ML-r2SCAN gives bismuth in tungsten at 550 K a free energy of grain boundary segregation of -2.33 eV.
ML-r2SCAN predicts that manganese in iridium at 550 K has a free energy of grain boundary segregation of -0.16 eV.
ML-r2SCAN predicts that barium in copper at 750 K has a free energy of grain boundary segregation of -2.28 eV.
ML-r2SCAN predicts that the Se impurity in HCP Co at T = 500 K has a free energy of grain boundary segregation of -0.73 eV.
ML-r2SCAN predicts that tellurium in aluminum at 500 K has a free energy of grain boundary segregation of -1.09 eV.
ML-r2SCAN gives calcium in palladium at 600 K a free energy of grain boundary segregation of -0.56 eV.
ML-r2SCAN predicts that hydrogen in molybdenum at 650 K has a free energy of grain boundary segregation of -0.84 eV.
ML-r2SCAN predicts that potassium in molybdenum at 550 K has a free energy of grain boundary segregation of -2.29 eV.